Rough figures, taken from calculations and perturbed at random.

For F$_\text{O}$–Ga$_\text{Al}$ in sapphire (Al$_{2}$O$_{3}$), approximate DFT-HSE06 gives the trap level E$_{t}$ − E$_{v}$ (+/−) as 6.69 eV.
If you need the trap level E$_{t}$ − E$_{v}$ (+/0) for interstitial H next to interstitial H in Cu2O (Pn-3m), approximate DFT-HSE06 gives about -0.3 eV.
In this work, the trap level E$_{t}$ − E$_{v}$ (+/0) for O$_\text{C}$–Sn$_\text{C}$ in diamond (C) at the approximate DFT-r2SCAN level is 1.28 eV.
Method: approximate DFT-HSE06; property: trap level E$_{t}$ − E$_{v}$ (+/0); structure: P$_\text{Si}$–V$_\text{C}$ in 4H-SiC; value: 1.93 eV.
This section concerns C$_\text{O}$–Zr$_\text{Hf}$ in ferroelectric orthorhombic HfO$_{2}$ (remark: the host may rearrange around C_O–Zr_Hf(+4); C_O–Zr_Hf(+4) may not be converged), whose trap level E$_{t}$ − E$_{v}$ (4+/3+) in approximate PBE0 is 2.62 eV.
